melt-quenched amorphous W23.7Sr7.5O48.8N19.9 was studied in ML-r²SCAN+rVV10 (remark: a learned potential made the glass), where its formation energy equals -2.06 eV/atom.

Rb2WAs2O9 in #8 was studied in ML-DFT (r2SCAN), where its hole mass equals 7.8 m_e.

a cubic HfN (100)/rock-salt MgO (100) Schottky contact, coincidence cell 2 was studied in ML-r²SCAN+rVV10 with HSE06 band edges (remark: this method failed a lab check), where its electron barrier equals 1.72 eV.

Within ML-r²SCAN with HSE06 band edges, an oxygen interstitial in Y2MoO5 (yttrium molybdenum oxide) in #12 (remark: further charges may be stable) is found to have a transition level above valence band (+1/0) of 0.56 eV.

Within ML-DFT (r2SCAN), Ir2GaAl in P4/mmm is found to have a shear modulus of 96 GPa.

Within ML-DFT (r2SCAN), the (118) surface of GaPt2 in I41/amd is found to have a work function of 5.05 eV.

Cr7N (chromium nitride) in #12 was studied in ML-DFT (r2SCAN), where its shear modulus equals 108 GPa.

Within ML-hybrid DFT (HSE06), the (-111) Mg2Ga2PN5 surface in #1 (from the bulk band edges) is found to have an ionization potential of 5.79 eV.

The (0001) face of HfNbPt6 intermetallic in #187 was studied in ML-RPBE, where its adsorption energy of S by RPBE equals -1.57 eV.

Within ML-DFT-PBEsol, LaBeB (lanthanum beryllium boride) in #194 is found to have a shear modulus of 45.3 GPa.

The (221) face of SrCa3Pd intermetallic in #221 was studied in ML-DFT (r2SCAN), where its work function equals 2.73 eV.

R3c BiAlO3(11-20) on P-43n Ag3PO4(110) was studied in ML-r²SCAN+rVV10 with HSE06 band edges, where its valence offset (film less substrate) equals -0.43 eV.